Predictions of a model fitted to DFT for real and hypothetical materials

Cu(110)/1L-SnSe₂ contact by ML-r2SCAN+rVV10 -> unrelaxed work of adhesion 3.69 J m⁻²
monolayer MoSSe (Se side down) on Pb(100) by ML-r2SCAN+rVV10 -> unrelaxed work of adhesion 0.38 J m⁻²
Ir(111)/1L-GaTe contact by ML-r2SCAN+rVV10 -> unrelaxed work of adhesion 1.23 J m⁻²
Sn(100)/1L-PbI₂ contact by ML-r2SCAN+rVV10 -> unrelaxed work of adhesion 0.25 J m⁻²
monolayer InSe on RuAl(110) by ML-r2SCAN+rVV10 -> unrelaxed work of adhesion 2.50 J m⁻²
CuZn(110)/1L-Sb₂Te₃ contact by ML-r2SCAN+rVV10 -> unrelaxed work of adhesion 0.82 J m⁻²
AuAl₂(111)/1L-SnSe₂ contact by ML-r2SCAN+rVV10 -> unrelaxed work of adhesion 2.40 J m⁻²
monolayer MoSi2N4 on ZrC(100) by ML-r2SCAN+rVV10 -> unrelaxed work of adhesion 0.39 J m⁻²
Tl(10-10)/1L-BiOCl contact by ML-r2SCAN+rVV10 -> unrelaxed work of adhesion 0.30 J m⁻²
In(101)/1L-WS₂ contact by ML-r2SCAN+rVV10 -> unrelaxed work of adhesion 0.40 J m⁻²
Pt₃Sn(111)/1L-ZrS₃ contact by ML-r2SCAN+rVV10 -> unrelaxed work of adhesion 0.86 J m⁻²
TaC(100)/1L-SnO contact by ML-r2SCAN+rVV10 -> unrelaxed work of adhesion 0.74 J m⁻²
Sb(01-12)/1L-PtS₂ contact by ML-r2SCAN+rVV10 -> unrelaxed work of adhesion 0.39 J m⁻²
Ru(10-11)/1L-arsenene contact by ML-r2SCAN+rVV10 -> unrelaxed work of adhesion 2.89 J m⁻²
ZrC(100)/1L-WSi₂N₄ contact by ML-r2SCAN+rVV10 -> unrelaxed work of adhesion 0.38 J m⁻²
Bi(01-12)/1L-SnSe₂ contact by ML-r2SCAN+rVV10 -> unrelaxed work of adhesion 0.41 J m⁻²
CoSi₂(111)/1L-PdSe₂ contact by ML-r2SCAN+rVV10 -> unrelaxed work of adhesion 2.07 J m⁻²
monolayer h-BN on PdBi2 by ML-r2SCAN+rVV10 -> unrelaxed work of adhesion 0.27 J m⁻²
Td-WTe₂/1L-MoSSe (Se side down) contact by ML-r2SCAN+rVV10 -> unrelaxed work of adhesion 0.26 J m⁻²
monolayer GeS on TaN(110) by ML-r2SCAN+rVV10 -> unrelaxed work of adhesion 3.99 J m⁻²
Re(0001)/1L-WSi₂N₄ contact by ML-r2SCAN+rVV10 -> unrelaxed work of adhesion 0.48 J m⁻²
monolayer MoTe2 on TaSe2 by ML-r2SCAN+rVV10 -> unrelaxed work of adhesion 0.34 J m⁻²
monolayer SnO on Pd(100) by ML-r2SCAN+rVV10 -> unrelaxed work of adhesion 2.52 J m⁻²
VN(100)/1L-BiOCl contact by ML-r2SCAN+rVV10 -> unrelaxed work of adhesion 0.42 J m⁻²
RuAl(110)/1L-HfSe₂ contact by ML-r2SCAN+rVV10 -> unrelaxed work of adhesion 1.21 J m⁻²
monolayer PdS2 on VSe2 by ML-r2SCAN+rVV10 -> unrelaxed work of adhesion 0.30 J m⁻²
monolayer phosphorene on IrTe2 by ML-r2SCAN+rVV10 -> unrelaxed work of adhesion 0.33 J m⁻²
Pb(111)/1L-InSe contact by ML-r2SCAN+rVV10 -> unrelaxed work of adhesion 0.35 J m⁻²
Ni(111)/1L-arsenene contact by ML-r2SCAN+rVV10 -> unrelaxed work of adhesion 1.70 J m⁻²
graphite/1L-GaTe contact by ML-r2SCAN+rVV10 -> unrelaxed work of adhesion 0.26 J m⁻²
monolayer ZrS2 on Ag(111) by ML-r2SCAN+rVV10 -> unrelaxed work of adhesion 0.85 J m⁻²
monolayer antimonene on Pb(100) by ML-r2SCAN+rVV10 -> unrelaxed work of adhesion 0.38 J m⁻²